BSe3W [P-3m1, trigonal], hydrogen interstitial by ML-HSE06 (remark: further charges may be stable) => (0/+1) thermodynamic transition level above the valence band edge 1.12 eV
Ba4Ti3O10 [Fmm2], F on O's site by ML-r2SCAN with HSE06 band edges (remark: further charges may be stable) => (0/+1) thermodynamic transition level above the valence band edge 3.54 eV
In4SnSe7 [Pmn21], F on Se's site by ML-HSE06 (remark: further charges may be stable) => (0/+1) thermodynamic transition level above the valence band edge 1.51 eV
Cu2BeSiSe4 [I-42m], La on Cu's site by ML-DD-RSH-CAM (remark: further charges may be stable) => (0/+1) thermodynamic transition level above the valence band edge 1.31 eV